ML estimates for possibly hypothetical materials (not simulated directly)

[ML-r2SCAN+U] Na2MnP2O8 (P-3, no. 147): mh* = 8.2 m_0
[ML-r2SCAN+rVV10] Tl6TbNaRb4Br14 (Fm-3m, no. 225): mh* = 1.33 m_0
[ML-r2SCAN+U] SnCu8Ba15O24 (C2, no. 5): mh* = 2.48 m_0
[ML-r2SCAN+U+rVV10] Mn3F8 (P-1, no. 2): mh* = 4.3 m_0
[ML-r2SCAN+rVV10] Ca2HBr2F (P-4m2, no. 115): mh* = 2.27 m_0
[ML-r2SCAN+rVV10] RbSSe3 (P3_121, no. 152): mh* = 1.25 m_0
[ML-r2SCAN+rVV10] P15S2 (Pc, no. 7): mh* = 1.63 m_0
[ML-r2SCAN+rVV10] Sr5O6H2 (P-3m1, no. 164): mh* = 3.9 m_0
[ML-r2SCAN meta-GGA] GaCd2AlSi2As6 (P1, no. 1): mh* = 0.43 m_0
[ML-r2SCAN+U] Cs6CePrF12 (Fm-3m): mh* = 42 m_0
[ML-r2SCAN meta-GGA] LaAuC2O6 (C2/c, no. 15): mh* = 9.2 m_0
[ML-r2SCAN meta-GGA] CaTbB5O10 (P2_1/c, no. 14): mh* = 10.8 m_0
[ML-r2SCAN+rVV10] ScLa3K4S8 (R-3m, no. 166): mh* = 1.35 m_0
[ML-r2SCAN+rVV10] C9H6Cu3O9 (P2_1/m, no. 11): mh* = 6.1 m_0
[ML-r2SCAN meta-GGA] Hf2Y3RbS3O18 (P2/m, no. 10): mh* = 10.6 m_0
[ML-r2SCAN+rVV10] ZrCdSb2I2O7 (Cc): mh* = 1.39 m_0
[ML-r2SCAN meta-GGA] Sn5NaS8 (P1, no. 1): mh* = 1.34 m_0
[ML-r2SCAN+rVV10] In4Br2ClF3 (Immm, no. 71): mh* = 0.97 m_0
[ML-r2SCAN+rVV10] HfAg3Sc3Se8 (R-3m, no. 166): mh* = 0.43 m_0
[ML-r2SCAN+rVV10] GaSCl (Pnnm, no. 58): mh* = 1.92 m_0
[ML-r2SCAN+rVV10] RhOF (Pmmn, no. 59): mh* = 1.14 m_0
[ML-r2SCAN+U] MnInO(BO3) (Cc): mh* = 7.2 m_0
[ML-r2SCAN+rVV10] Al2Hg2Te2S3 (P-3m1, no. 164): mh* = 0.85 m_0
[ML-r2SCAN+U] SbBiO3 (P1): mh* = 2.07 m_0